Estimated by a model fitted to DFT

{"formula": "HfSiO4", "sg": "No. 141", "case": "(Lu_Si–Si_i) defect complex", "xc": "surrogate HSE06", "binding energy (positive if they attract) (Fermi level at the valence band's top) [eV]": 0.98}
{"formula": "diamond cubic Si", "sg": "Fd-3m", "case": "vacancy of Si next to interstitial N", "xc": "ML-predicted HSE06", "binding energy (positive if they attract) (Fermi level at mid-gap) [eV]": 2.83}
{"formula": "α-quartz SiO2", "case": "(Ba_Si–Cu_Si) defect complex", "xc": "estimated HSE06", "binding energy (positive if they attract) (Ba_Si(0) + Cu_Si(-1) → Ba_Si–Cu_Si(-1)) [eV]": 2.65}
{"formula": "rhombohedral LiTaO3", "sg": "No. 161", "case": "interstitial Co diffusion, 3+ charge state", "xc": "estimated r2SCAN", "migration barrier [eV]": 2.46}
{"formula": "InGaZnO4", "sg": "No. 10", "case": "(Te_O–Li_i) defect complex, atomically ordered alloy", "xc": "ML-estimated HSE06", "binding energy (positive if they attract) (Te_O(+2) + Li_i(+1) → Te_O–Li_i(+3)) [eV]": -0.25}
{"formula": "4H-SiC", "case": "(Au_C–S_C) defect complex", "xc": "ML-HSE06", "binding energy (positive if they attract) (Au_C(-2) + S_C(+1) → Au_C–S_C(-1)) [eV]": 2.22}
{"formula": "wurtzite AlN", "case": "(Cr_i–Ni_i) defect complex", "xc": "ML-estimated HSE06", "binding energy (positive if they attract) (Cr_i(+1) + Ni_i(+1) → Cr_i–Ni_i(+2)) [eV]": 0.1}
{"formula": "zinc-blende SiGe", "sg": "F-43m", "case": "Fe on Si's site next to interstitial Co, an ordered alloy", "xc": "ML-estimated HSE06", "binding energy (positive if they attract) (Fe_Si(0) + Co_i(+1) → Fe_Si–Co_i(+1)) [eV]": 0.31}
{"formula": "wurtzite GaN", "case": "(O_N–Fe_i) defect complex", "xc": "ML-predicted HSE06", "remark": "shallow levels aren't counted", "transition level above valence band (+2/+1) [eV]": 1.93}
{"formula": "diamond-cubic Ge", "sg": "Fd-3m", "case": "Te on Ge's site next to interstitial N", "xc": "ML-estimated HSE06", "binding energy (positive if they attract) (between neutral defects) [eV]": 1.29}
{"formula": "m-HfO2", "case": "(Y_Hf–Cr_i) defect complex", "xc": "surrogate HSE06", "binding energy (positive if they attract) (between neutral defects) [eV]": 3.76}
{"formula": "cubic Sc2O3", "case": "(Se_O–C_i) defect complex", "xc": "ML-predicted HSE06", "binding energy (positive if they attract) (Se_O(0) + C_i(+4) → Se_O–C_i(+4)) [eV]": 0.87}
{"formula": "zinc-blende ZnSe", "sg": "No. 216", "case": "interstitial Br diffusion, 1- charge state", "xc": "surrogate r2SCAN", "migration barrier [eV]": 0.97}
{"formula": "anatase TiO2", "sg": "No. 141", "case": "(Si_Ti–Si_Ti) defect complex", "xc": "surrogate HSE06", "binding energy (positive if they attract) (Si_Ti(0) + Si_Ti(0) → Si_Ti–Si_Ti(0)) [eV]": 0.28}
{"formula": "C", "sg": "Fd-3m", "case": "Be on C's site next to Be on C's site", "xc": "ML-HSE06", "remark": "shallow levels aren't counted", "transition level above valence band (0/-1) [eV]": 1.9}
{"formula": "fluorite-type CaF2", "sg": "No. 225", "case": "interstitial Ge diffusion, neutral charge state", "xc": "ML-estimated r2SCAN", "migration barrier [eV]": 0.79}
{"formula": "cubic CdTe", "case": "(Sn_Cd–Ti_Cd) defect complex", "xc": "surrogate HSE06", "binding energy (positive if they attract) (Fermi level at mid-gap) [eV]": 0.01}
{"formula": "tetragonal rutile SnO2", "case": "(F_O–Mg_Sn) defect complex", "xc": "ML-predicted HSE06", "binding energy (positive if they attract) (F_O(+1) + Mg_Sn(-2) → F_O–Mg_Sn(-1)) [eV]": 1.47}
{"formula": "β-Ga2O3", "sg": "No. 12", "case": "V_Ga-mediated La_Ga diffusion, 3- charge state", "xc": "estimated HSE06", "migration barrier [eV]": 2.37}
{"formula": "β-Si3N4", "case": "(Ga_Si–Y_Si) defect complex", "xc": "ML-predicted HSE06", "binding energy (positive if they attract) (Fermi level at the conduction band's bottom) [eV]": -0.72}
{"formula": "hexagonal La2O3", "sg": "No. 164", "case": "(Si_La–W_La) defect complex", "xc": "ML-predicted HSE06", "binding energy (positive if they attract) (between neutral defects) [eV]": 0.87}
{"formula": "HfZrO4", "sg": "No. 7", "case": "(Cu_i–Li_i) defect complex, atomically ordered alloy", "xc": "ML-predicted HSE06", "binding energy (positive if they attract) (Cu_i(-1) + Li_i(0) → Cu_i–Li_i(-1)) [eV]": 0.45}
{"formula": "rhombohedral LaAlO3", "case": "(In_La–Al_i) defect complex", "xc": "surrogate HSE06", "remark": "shallow levels aren't counted", "transition level above valence band (0/-1) [eV]": 5.28}
{"formula": "θ-Al2O3", "case": "(Y_Al–Li_i) defect complex", "xc": "surrogate HSE06", "binding energy (positive if they attract) (Fermi level at the valence band's top) [eV]": -0.1}